At the ML-HSE06 with spin–orbit coupling level, the InAs0.75P0.25/Zn0.5Cd0.5Se0.5625Te0.4375 heterojunction, pseudomorphic on InP(001) (remark: this method failed a lab check) shows a VBO (InAs0.75P0.25 relative to Zn0.5Cd0.5Se0.5625Te0.4375) of 0.27 eV.

According to ML-r²SCAN, HfSn11O24 [P63/m] has an effective mass of holes of 3.4 mₑ.

According to ML-r2SCAN+rVV10 with HSE06 band edges, tetragonal ZrO2(001) covered by SnSe(100) [Pnma] has a VBO (SnSe relative to ZrO2) of 4.01 eV.

According to ML-r²SCAN, tetragonal PtIr4Ca5 [#123] has a predicted VBM–CBM gap of 0.00 eV.